Estimates, from a fitted model

# ML-estimated band-gap energy [eV]; ML-estimated average atomic volume [Å³ per atom]; ML-estimated bulk modulus [GPa]
ZnSb2Se4 is 1.1 26 28.0
VAsO4 is 1.8 12.0 59
Cs3Sb1.4Bi0.6Cl9 is 2.8 33 14.4
VRbH2O4 is 3.3 13.8 25.5
Fm-3m Pb0.97Cd0.03Te is 0.33 33 40.8
SnIn2Ag2Se6 is 1.3 27 32.9
Tl2SnCe2S6 is 1.7 27 37.6
BiCd3S3F3 is 2.2 18.9 56
PbK2I6 is 1.8 43 12.0
Pnma CaSb2S4 is 1.7 25 31.9
Sc5In3Se6O27 is 4.5 13.6 71
Na3LaAs2 is 1.0 25 38.7
Co1.7Ni0.3O3 is 1.2 9.4 193
FeNaCs2Br6 is 1.8 33 17.6
YbP2BiO8 is 3.5 12.9 91
La0.84Sb1.16Se3 is 1.0 28 41.2
Ca0.1Sr1.9ScSbO6 is 3.8 13.0 158
AgSnRbS3 is 2.2 27 23.0
Te0.52Bi2S2.48 is 0.42 27 38.8
Pd0.97Cu0.03O is 0.9 12.0 177
Cu0.02Ag0.98CeGeSe4 is 1.8 26 41.3
Cu0.32Sb0.25Bi1.75Se3 is 0.65 28 41.0
Ca8B5O15F is 6.6 12.4 96
RuInBa4O8 is 1.2 16.2 104